WGaLaO6 in R3 by ML-r2SCAN -> linear pressure coefficient of Eg 3 meV/GPa
Au2HfY3 in P4/mmm by ML-r2SCAN -> stiffness coefficient c66 36.0 GPa